Estimates, from a fitted model

ML-estimated band gap [eV]:
LiNa2Sb: 1.28
CuGa0.33Sb0.67Te2: 0.50
Cs0.42Rb0.58SnI3 [No. 62]: 1.62
K3Li4Ti2B7O18: 3.85
GeTe0.9Se0.1: 0.65
ErSb0.98Bi0.02O4: 4.06
LaTbB2WO9: 4.01
Y6SiMo3Pb2O22: 3.08
Y0.4Al0.6N: 4.01
In3Sb2Si: 0.34
Sr6Zr3Sn7O23: 3.71
Cs5CuBi2Cl13: 2.06
NaYS0.17Te3.83O10: 3.92
Ge0.04C0.96: 4.48
Sr0.9Ba0.1Cu2O2: 3.25
Ba3Ca6Zr3N10: 1.97